In place of calculations or measurements, all entries below give a machine-learned model's estimate of what the named method would yield. Some random noise has been added.

Method: ML-HSE06; property: neutral-pair binding energy; structure: the nearest-neighbour pair of one Sc atom in an interstitial position and the P_S substitutional defect in bulk 2H-MoS2; value: about 2.1 eV.
As for an extra Mo atom between lattice sites sitting between the Sn film and the Si(110) surface (remark: an idealized interface), the segregation energy (minimum dopant energy over interface sites minus its energy within the semiconductor) with ML-r2SCAN comes out at -2.0 eV.
Modelling the Pd interstitial at the Si(111) face beneath a layer of MoNi4 (remark: an idealized interface) with ML-r2SCAN, one finds that the bulk-to-interface transfer energy (dopant energy at the best interface site minus that in the semiconductor) is -1.9 eV.
The value we adopt for the ML-r2SCAN best-site segregation energy (interface minus semiconductor interior) of CrGe on Si(111) with Te occupying one Si site at the interface (remark: an idealized interface) is -2.00 eV.
Within ML-HSE06, the binding energy (cost of moving the two defects far apart, all species neutral) for a vacant Mo site and a single B adatom in adjacent positions in the monolayer MoTe2 lattice comes to 1.5 eV.
If you need the trap binding energy (last interstitial only, all species neutral, positive if trapped) for a single Ti interstitial added to the Sb4V cluster in Ge, ML-HSE06 gives 1.4 eV.
